Estimates for ideal, clean interfaces

{"compound": "GeO2(10-10) [P3_121]/SiO2(10-10) [P3_221] interface", "method": "ML-predicted r2SCAN+rVV10", "work of separation [J/m²]": 4.73}
{"compound": "LuMg(110) [Pm-3m]/SnF3(110) [Fm-3m] interface", "method": "ML-predicted r2SCAN+rVV10", "remark": "this method failed a lab check: work of separation", "work of separation [J/m²]": 3.48}
{"compound": "P63/mmc MnSb(10-10) on P63mc BeO(11-20)", "method": "ML-predicted r2SCAN+rVV10", "remark": "this method failed a lab check: work of separation", "work of separation [J/m²]": 0.22}
{"compound": "Cr2AlC(0001) [P6_3/mmc]/BN(110) [F-43m] interface", "method": "ML-predicted r2SCAN+rVV10", "remark": "this method failed a lab check: work of separation", "work of separation [J/m²]": 3.5}